ML-r2SCAN with HSE06's shift gives amorphous tellurium germanium lanthanum oxynitride (Te0.59Ge0.23La0.18O1.51N0.267) (remark: a learned potential made the glass; this method failed a lab check) a refractive index at 633 nm of 2.10. ML-r2SCAN with HSE06's shift predicts that a-Si0.43Ca0.34Al0.23O1.55 (remark: a learned potential made the glass; this method failed a lab check) has a refractive index at 633 nm of 1.61. ML-r2SCAN with HSE06's shift gives a-Si0.86Sr0.08Ga0.06Ox (remark: a learned potential made the glass; this method failed a lab check) a refractive index at 633 nm of 1.51. ML-r2SCAN with HSE06's shift gives a-Al0.63Ba0.26Nb0.11O1.48 (remark: a learned potential made the glass; this method failed a lab check) a refractive index at 633 nm of 1.74. ML-r2SCAN with HSE06's shift gives a-InSnGaOx (In:Sn:Ga = 43:30:27) (remark: a learned potential made the glass; this method failed a lab check) a refractive index at 633 nm of 2.06. ML-r2SCAN with HSE06's shift gives a-Al0.69In0.19Sr0.12O1.44 (remark: a learned potential made the glass; this method failed a lab check) a refractive index at 633 nm of 1.75. ML-r2SCAN with HSE06's shift predicts that amorphous yttrium strontium oxynitride (Y0.9Sr0.1O0.866N0.389) (remark: a learned potential made the glass; this method failed a lab check) has a refractive index at 633 nm of 2.22. ML-r2SCAN with HSE06's shift gives amorphous Hf93Ni7 oxide (remark: a learned potential made the glass; this method failed a lab check) a refractive index at 633 nm of 2.10.